Neural-network predictions for materials that may not exist:

[ML-r2SCAN+rVV10] As₄H₅AgN₄In₂ [Cmcm]: shear modulus μ = 14.4 GPa